Task: estimate the ML-DFT (r2SCAN) result for the (210) facet of tetragonal NiMn₂ [I4₁/amd].
Answer: work function Φ 4.37 eV

Q: What does ML-DFT (r2SCAN) give for the (010) facet of orthorhombic GaPd₂La [Pna2₁]?
A: The work function Φ is 3.54 eV.